Machine-learning estimates, not calculations

Formula	Method	Remark	Work of separation per unit area [J/m²]
ZrTe(101̄0) on top of SrS(100)	ML-predicted r2SCAN+rVV10	this method failed a lab check: work of separation	0.3